Machine-learning estimates for real and hypothetical materials:

With ML-r²SCAN, we obtain for Co3GeHoPt13Zn (space group Pmmm) a resistivity at 300 K of 29.5 μΩ cm. With ML-r²SCAN, we obtain for B2Mg2Zn (space group P2/m) a resistivity at 300 K of 9.8 μΩ cm.